Machine-learning estimates, not calculations

formula & functional & W$_{sep}$ [J/m2] \\
\hline
PdSi(111) grown on Er(0001) & estimated r2SCAN+rVV10 & 3.5 \\